Within ML-r2SCAN on a learned potential's paths, cadmium vacancy (V_Cd) diffusion in chalcopyrite cadmium silicon diphosphide (ion charge: 2, path: the easiest) is found to have a diffusion barrier of 0.73 eV.
tetragonal Zr2As (space group I4/mmm, tetragonal) was studied in ML-r2SCAN+rVV10, where its modulus of elasticity in shear equals 55 GPa.
Si-Sn-Hf-O glass (cation ratio Si:Sn:Hf = 63:22:15) was studied in ML-DFT-r2SCAN (remark: a learned potential made the glass), where its static relative permittivity ε_r equals 6.83.
Within ML-HSE06 with spin–orbit coupling, InAs/In0.8125Al0.1875As on GaP(001) (remark: this method failed a lab check) is found to have a valence band lineup (InAs measured from In0.8125Al0.1875As) of 0.18 eV.
monoclinic Nb6S (space group C2/c, monoclinic) was studied in ML-DFT-r2SCAN, where its ΔH_f equals -0.31 eV per atom.
orthorhombic SrCa12Mg2Cu9 (space group Pmm2, orthorhombic) was studied in ML-DFT-r2SCAN, where its modulus of elasticity in shear equals 14.3 GPa.
Within ML-DFT-HSE06, Cu4GeO4 (space group I-4m2) is found to have an electronic contribution to the dielectric constant of 4.91.
Within ML-r2SCAN+rVV10, a (121) slab of orthorhombic LaScSe3 (space group Pnma, orthorhombic) (from the bulk band edges) is found to have a valence band maximum below the vacuum level of 5.55 eV.